Estimates for ideal, clean interfaces

[surrogate r²SCAN+rVV10] Ru (0001) [P6₃/mmc] on a LaH₂ (111) [Fm3̄m] substrate: work of separation per unit area = 2.9 J/m^2